Machine-learning estimates, not calculations

compound	method	remark	work of separation [J/m²]
Fm-3m Pd(100) on Fd-3m CoCr2O4(100)	ML-predicted r2SCAN+rVV10	this method failed a lab check: work of separation	1.71
C2/m SrBi2O4(100) on I4/mmm Bi2O2Te(103)	ML-predicted r2SCAN+rVV10	-	0.37
Pm-3m MgAu(110)/Pm-3m ThTe(110) junction	ML-predicted r2SCAN+rVV10	-	1.48
Pm-3n Mo3Ge(100)/P4/nmm BiOCl(001) junction	ML-predicted r2SCAN+rVV10	this method failed a lab check: work of separation	0.82
Fd-3m ZrMo2(111)/I4/mcm CsN3(110) junction	ML-predicted r2SCAN+rVV10	this method failed a lab check: work of separation	0.95
TiAl(101)/fluorite-structured SrF2(111)	ML-predicted r2SCAN+rVV10	this method failed a lab check: a work of adhesion's change between two substrates	0.49
Fm-3m Co2FeAl(100)/Fd-3m CoAl2O4(100) junction	ML-predicted r2SCAN+rVV10	this method failed a lab check: work of separation	2.51
Fm-3m Pd(100)/P-6m2 MoP(0001) junction	ML-predicted r2SCAN+rVV10	-	5.03
P6_3mc KSnAs(10-10)/Pnnm FeSe2(101) junction	ML-predicted r2SCAN+rVV10	-	0.74
Im-3m Na(110)/Pnma Cr3C2(100) junction	ML-predicted r2SCAN+rVV10	-	1.39
Fm-3m Ir(111)/Ccce AuSn4(010) junction	ML-predicted r2SCAN+rVV10	-	2.89
Fm-3m LiCl(100)/R-3c NdAlO3(10-14) junction	ML-predicted r2SCAN+rVV10	-	0.69